Surrogate-model predictions

wurtzite aluminum nitride in P6_3mc, (Li(i) + Cr(i)) complex
functional: ML-DFT-HSE06
remark: shallow levels aren't counted
double donor level (+/2+) above E_v: 3.1 eV

HfZrO4 in Pc, C on O's site next to Te on O's site, an ordered alloy
functional: ML-estimated DFT-HSE06
remark: shallow levels aren't counted
transition level (4−/2−) above E_v: 5.49 eV

HfSiO4 in I41/amd, Mg on Si's site next to N on O's site
functional: ML-estimated DFT-HSE06
remark: shallow levels aren't counted
acceptor ionization energy (−/0): 2.36 eV

hexagonal La2O3 in P-3m1, Cd on La's site next to Mg on La's site
functional: ML-DFT-HSE06
remark: shallow levels aren't counted
transition level (2−/0) above E_v: 1.06 eV

θ-Al2O3 in C2/m, Cl on O's site next to Sr on Al's site
functional: ML-DFT-HSE06
remark: shallow levels aren't counted
double donor level (+/2+) above E_v: 0.37 eV

wurtzite beryllium oxide, (H(i) + K(Be)) complex
functional: ML-DFT-HSE06
remark: shallow levels aren't counted
donor level (0/+) above E_v: 1.13 eV

rock salt magnesium oxide, (Cu(i) + Li(Mg)) complex
functional: ML-DFT-HSE06
remark: shallow levels aren't counted
double donor level (+/2+) above E_v: 0.59 eV

monoclinic hafnium oxide in P2_1/c, (Fe(Hf) + C(O)) complex
functional: ML-predicted DFT-HSE06
remark: shallow levels aren't counted
acceptor ionization energy (−/0): 3.73 eV

beta-Ga2O3 in C2/m, Ag on Ga's site next to Sr on Ga's site
functional: ML-predicted DFT-HSE06
remark: shallow levels aren't counted
donor level (0/+) above E_v: 0.64 eV

monoclinic zirconia, (Co(i) + V(Zr)) complex
functional: ML-DFT-HSE06
remark: shallow levels aren't counted
transition level (4−/3−) above E_v: 5 eV

diamond-cubic germanium, defect pair of the vanadium interstitial and a substitutional Sb atom
functional: ML-estimated DFT-HSE06
remark: shallow levels aren't counted
donor level (0/+) above E_v: 0.63 eV

C in Fd-3m, As on C's site next to interstitial Fe
functional: ML-estimated DFT-HSE06
remark: shallow levels aren't counted
donor level (0/+) above E_v: 2.84 eV

β-silicon nitride, (N(i) + Sr(Si)) complex
functional: ML-DFT-HSE06
remark: shallow levels aren't counted
triple donor level (2+/3+) above E_v: 0.23 eV

zinc-blende GaAs in F-43m, Sc on Ga's site next to interstitial C
functional: ML-estimated DFT-HSE06
remark: shallow levels aren't counted
acceptor ionization energy (−/0): 1.07 eV

rhombohedral lanthanum aluminate, (C(i) + Ge(Al)) complex
functional: estimated DFT-HSE06
remark: shallow levels aren't counted
double donor level (+/2+) above E_v: 2.79 eV

α-gallium nitride, (Ta(Ga) + Cl(N)) complex
functional: ML-predicted DFT-HSE06
remark: shallow levels aren't counted
double donor level (+/2+) above E_v: 2.96 eV

alpha-quartz GeO2 in P3121, Mg on Ge's site next to Se on O's site
functional: estimated DFT-HSE06
remark: shallow levels aren't counted
double donor level (+/2+) above E_v: 1.91 eV

3C-silicon carbide, (Cl(C) + C(Si)) complex
functional: surrogate DFT-HSE06
remark: shallow levels aren't counted
double donor level (+/2+) above E_v: 1.52 eV

sinoite (disilicon dinitride oxide), (N(O) + Be(Si)) complex
functional: estimated DFT-HSE06
remark: shallow levels aren't counted
double acceptor level (2−/−) above E_v: 2.83 eV

2H-WSe2 in P63/mmc, Al on W's site next to interstitial Mn
functional: surrogate DFT-HSE06
remark: shallow levels aren't counted
donor level (0/+) above E_v: 0 eV

wurtzite ZnO in P63mc, Hf on Zn's site next to interstitial Mn
functional: ML-DFT-HSE06
remark: shallow levels aren't counted
double donor level (+/2+) above E_v: 2.22 eV

zinc blende SiGe, (K(i) + C(i)) complex, ordered arrangement of the alloy atoms
functional: ML-DFT-HSE06
remark: shallow levels aren't counted
acceptor ionization energy (−/0): 0.64 eV

hexagonal boron nitride, (Zr(B) + W(B)) complex
functional: ML-DFT-HSE06
remark: shallow levels aren't counted
triple donor level (2+/3+) above E_v: 0.81 eV

silicon-I, (Fe(i) + Te(Si)) complex
functional: ML-DFT-HSE06
remark: shallow levels aren't counted
double donor level (+/2+) above E_v: 0.56 eV